According to ML-GGA-PBEsol, tetragonal NdCo2B2 (space group I4/mmm, No. 139) (remark: 4f levels left out) has a predicted energy gap of 0.0 eV.
At the ML-r2SCAN+rVV10 level, triclinic Ga4P2Pb2Se11S4 (space group P-1, No. 2) shows a predicted energy gap of 2.0 eV.